# Output of a DFT surrogate for materials that may not exist

compound & space group & case & functional & remark & result \\
\hline
In9Ge2Te4Mo2Au3S12 & P-1 & - & ML-HSE & - & optical permittivity ε_opt 10.1 \\
Cu2MgAlS4 & I-42m & - & ML-r²SCAN & - & predicted bandgap energy 0.00 eV \\
Al3Ga2Sn4(10-12) slab & P-3m1 & - & ML-r²SCAN & - & work function Φ 4.19 eV \\
Ga4Fe3CoNi9 & P-3m1 & - & ML-r²SCAN & - & compression modulus 189 GPa \\
SrTiO3/K0.5Na0.5Ta0.5Nb0.5O3 interface, (001) orientation, at the in-plane lattice constant of PrScO3 & - & - & an ML model of a dielectric-dependent hybrid + SOC & this method failed a lab check & conduction-band offset (K0.5Na0.5Ta0.5Nb0.5O3 minus SrTiO3) -0.26 eV \\
LaYScN3 & P-1 & - & ML-r²SCAN & - & static ε_r 72 \\
SrHf0.25Ge0.75O3/K0.5Na0.5NbO3 on AgNb0.75Sb0.25O3(001) & - & - & an ML model of a dielectric-dependent hybrid + SOC & this method failed a lab check & valence-band offset (SrHf0.25Ge0.75O3 minus K0.5Na0.5NbO3) 0.04 eV \\
Te39Se37Ge24 glass & - & - & ML-r2SCAN+rVV10 & a learned potential made the glass & energy of formation ΔE_f -0.06 eV/atom \\
GaSb/In0.5Al0.0625Ga0.4375As on GaSb(001) & - & - & ML-HSE06 + SOC & this method failed a lab check & valence-band offset (GaSb minus In0.5Al0.0625Ga0.4375As) 0.42 eV \\
Li4Sr4Sb3As & Pmc21 & interstitial Sb (Sb_i) & ML-r2SCAN+rVV10 with HSE06 band edges & further charges may be stable & (0/1+) CTL above the VBM 0.39 eV \\
LaAgTi2O6 & Cmmm & - & ML-PBEsol+U & - & optical permittivity ε_opt 7.18 \\
Ca4Mn2NbZn2Pt5 & P4mm & - & ML-r²SCAN & - & enthalpy of formation -0.69 eV/atom \\
NaHoF4 & R32 & (01-15) surface & ML-r2SCAN+rVV10 & - & surface formation energy 0.73 J m-2 \\
Ni3AuFe6 & R-3m & single Au ↔ Fe site swap, charge: 0 & ML-r²SCAN & - & total energy change on exchanging the positions of two nearby atoms 0.13 eV \\
MnNb2Zn4N6 & R-3m & - & ML-r²SCAN & - & shear modulus G 82 GPa \\
Co5Al3Ge2 & Cmcm & (041) surface & ML-r²SCAN & - & surface formation energy 1.86 J m-2 \\
Ti4TaNi3 & P4/mmm & - & ML-r²SCAN & - & predicted bandgap energy 0.00 eV \\
HfO2-Y2O3-ZrO2 glass (molar ratio 74:15.6:10.4) & - & - & ML-r2SCAN+rVV10 & a learned potential made the glass & elastic modulus 139 GPa \\
In0.375Al0.625P/Hg0.125Zn0.6875Cd0.1875S on GaAs(110) & - & - & ML-HSE06 + SOC & this method failed a lab check & conduction-band offset (Hg0.125Zn0.6875Cd0.1875S minus In0.375Al0.625P) -0.48 eV \\
MgGa2Pd9 & P4/mmm & - & ML-r²SCAN & - & enthalpy of formation -0.45 eV/atom \\
Pnma Ca3SiO (110) on a P21/m V2O5 (001) substrate & - & - & ML-r2SCAN+rVV10 & this method failed a lab check & work of separation (WoS) 2.85 J m-2 \\
Te43Sc33In24 glass & - & - & ML-r²SCAN & a learned potential made the glass & total dielectric constant (electronic + ionic) 24.0 \\
BaSnO3/Y0.5La0.5ScO3 interface, (001) orientation, at the in-plane lattice constant of SrZr0.25Sn0.75O3 & - & - & an ML model of a dielectric-dependent hybrid + SOC & this method failed a lab check & conduction-band offset (La0.5Y0.5ScO3 minus BaSnO3) 3.44 eV \\
RbPrO2 & P21/c & - & ML-r²SCAN & - & average electron effective mass 0.50 m_e \\